Calculated results with some random noise added

## HfO2 (space group Pca21), W on Hf's site
approximate HSE06 results
transition level above valence band (-1/-3): 5.17 eV